{"compound": "Er on GaN(000-1)", "method": "ML-r2SCAN", "interfacial energy σ [J/m^2]": -3.2}
{"compound": "tetragonal Mg5Se3S2", "space_group": "I4/mmm, no. 139", "system": "calculated at 300 K", "method": "ML-r2SCAN", "phonon thermal conductivity of the isotopically pure crystal [W/m·K]": 6}
{"compound": "interface of GaAs0.625Sb0.375 with Si0.25Ge0.6875Sn0.0625, coherently strained to (001)-oriented GaAs0.125Sb0.875", "method": "ML-HSE06 with spin–orbit coupling", "remark": "this method failed a lab check", "CBM of Si0.25Ge0.6875Sn0.0625 relative to GaAs0.625Sb0.375 [eV]": -0.1}
{"compound": "fcc Ni", "system": "Mn as a dilute alloying solute", "method": "ML-r2SCAN", "solution enthalpy referenced to the pure solute element [eV]": -0.4}
{"compound": "tetragonal Na2SiBr6", "space_group": "I-4, no. 82", "method": "ML-r2SCAN", "total (electronic + ionic) dielectric constant": 6.3}
{"compound": "cubic Ga16Si3GeSe4S12", "space_group": "Pa-3, no. 205", "method": "ML-r2SCAN+rVV10", "electron band mass [mₑ]": 0.4}
{"compound": "monolayer BiOBr contacted by ZrC(100)", "method": "ML-r2SCAN+rVV10 with HSE06 band edges", "remark": "this method failed a lab check", "ΦBn [eV]": -0.5}
{"compound": "monolayer Bi2Te3 contacted by TaS2", "method": "ML-r2SCAN+rVV10 with HSE06 band edges", "remark": "this method failed a lab check", "ΦBn [eV]": 0.5}
{"compound": "rhombohedral CaNi4O8", "space_group": "R-3m, no. 166", "system": "single Ca ↔ Ni site swap, charge: 0", "method": "ML-r2SCAN+U", "site-exchange energy for two neighboring atoms [eV]": 2.7}
{"compound": "Bi(0001) deposited on rutile-type SiO2(100)", "method": "ML-r2SCAN+rVV10 with HSE06 band edges", "ΦBn [eV]": 2.0}
{"compound": "trigonal La2MgO4", "space_group": "P-3, no. 147", "method": "ML-r2SCAN+U", "remark": "without LO-TO splitting", "highest Γ-point phonon frequency [cm-1]": 655}
{"compound": "rhombohedral Ni3V2O8", "space_group": "R-3m, no. 166", "method": "ML-HSE06, on the structure from r2SCAN+U", "electronic part of the relative permittivity (εel)": 4.7}
{"compound": "(100) zinc blende GeSn surface", "method": "ML-r2SCAN+rVV10", "γ_surf [J/m^2]": 0.9}
{"compound": "a-Al2O3 with a Zr3Mo metal gate", "method": "ML-r2SCAN", "remark": "a learned potential made the glass", "work of separation W_sep without relaxation [J/m^2]": 3.5}
{"compound": "monoclinic Y2Zn3Ag5", "space_group": "P2/m, no. 10", "method": "ML-r2SCAN", "Drude plasma energy ħΩ_p [eV]": 4.4}
{"compound": "monoclinic Sr2La2O5", "space_group": "P2_1/m, no. 11", "method": "ML-PBEsol", "B0 [GPa]": 86}
{"compound": "monoclinic Au6Zn2Sn", "space_group": "P2_1/m, no. 11", "method": "ML-r2SCAN", "Drude plasma energy ħΩ_p [eV]": 6.1}
{"compound": "K0.5Na0.5TaO3/SrHfO3 on Ba0.5Pb0.5TiO3(001)", "method": "an ML model of a dielectric-dependent hybrid with spin–orbit coupling", "remark": "this method failed a lab check", "VBM of K0.5Na0.5TaO3 relative to SrHfO3 [eV]": 0.2}
{"compound": "trigonal Pb2Bi2O2S3", "space_group": "P-3m1, no. 164", "method": "ML-HSE06", "estimated band gap [eV]": 1.2}
{"compound": "Fm-3m NaCl(100) on P63mc CdS(11-20), fit 4", "method": "ML-r2SCAN+rVV10", "remark": "this method failed a lab check", "work of separation per unit area [J/m^2]": 0.3}
{"compound": "monoclinic BaAgAlF6", "space_group": "C2, no. 5", "method": "ML-r2SCAN", "remark": "without LO-TO splitting", "highest Γ-point phonon frequency [cm-1]": 594}
{"compound": "amorphous Zn37In36Sn27 oxide", "method": "ML-r2SCAN", "remark": "a learned potential made the glass", "static dielectric constant": 15}
{"compound": "a-SiO2 with a Ni3Tl metal gate", "method": "ML-r2SCAN", "remark": "a learned potential made the glass; this method failed a lab check", "effective workfunction Φ_eff [eV]": 4.0}
{"compound": "TbSF", "space_group": "P4/nmm", "system": "V on Tb's site", "method": "ML-r2SCAN with HSE06 band edges", "remark": "further charges may be stable; 4f levels left out", "charge-state transition level (+1/0) referenced to the VBM [eV]": 0.5}